ML-r²SCAN predicts that La3Hf3ScSn6 (space group P6_3/mmc) has an imaginary dielectric function ε2 (interband only) at 1 eV of 25.9.

ML-r²SCAN predicts that V2OsC (space group R-3m) has an imaginary dielectric function ε2 (interband only) at 1 eV of 48.4.